Calculated results with some random noise added

We ran approximate HSE06 on Si on Hf's site next to a vacancy of O in polar orthorhombic HfO2 and found that its energy of the -3/-4 transition below the conduction band bottom is 0.63 eV. When a vacant O site paired with one In atom in place of a host Sn atom at nearest-neighbour distance in rutile SnO2 is calculated with approximate HSE06 (remark: at or just beyond a band edge in HSE06), the E_C − ε(+1/-1) is -0.42 eV. When one Y atom in place of a host Zr atom and substitutional W on the Hf site side by side in Hf0.5Zr0.5O2 in hafnia's polar orthorhombic form, with Hf and Zr in alternate (001) planes is calculated with approximate HSE06, the CBM-referenced depth of ε(-2/-3) is 0.93 eV. We ran approximate HSE06 on a Si atom occupying a N site in beta-Si3N4 and found that its +2/+1 thermodynamic level below the CBM is 5.43 eV. We ran approximate HSE06 on Si substituting for Al paired with the O monovacancy at nearest-neighbour distance in θ-Al2O3 [C2/m] and found that its transition level below conduction band (+1/0) is 0.37 eV. When N on O's site next to a vacancy of O in rhombohedral LaAlO3 is calculated with approximate HSE06 (remark: N_O–v_O(+5) may not be converged), the +5/+3 level below the conduction band minimum is 4.31 eV. When one K atom in an interstitial position immediately neighbouring Mg at a site normally held by Si in low quartz (SiO2) is calculated with approximate HSE06, the 0/-1 thermodynamic level below the CBM is 5.62 eV. We ran approximate HSE06 on the Al_La-Ge_La complex in hexagonal La2O3 and found that its depth of the +1/-1 level below the CBM is 2.61 eV. We ran approximate HSE06 on the Al_Y-O_i pair in bixbyite Y2O3 and found that its transition level below conduction band (0/-2) is 3.06 eV. We ran approximate HSE06 on As at a site normally held by Ga and Be substituting for Ga on neighbouring sites in zinc-blende GaAs and found that its 0/-1 thermodynamic level below the CBM is 0.34 eV. We ran approximate HSE06 on S at a site normally held by N immediately neighbouring the C-on-N substitution in wurtzite AlN (remark: at or just beyond a band edge in HSE06) and found that its energy of the 0/-1 transition below the conduction band bottom is 0.27 eV. We ran approximate HSE06 on the 1NN complex of Bi on the Si sublattice with the V_Si defect in silicon and found that its energy of the +1/0 transition below the conduction band bottom is 1.08 eV. When Ti on Hf's site next to a vacancy of Si in hafnon, HfSiO4 is calculated with approximate HSE06 (remark: Ti_Hf–v_Si(-4) may not be converged; Ti_Hf–v_Si can rearrange into a lower defect), the E_C − ε(-3/-4) is 4.17 eV.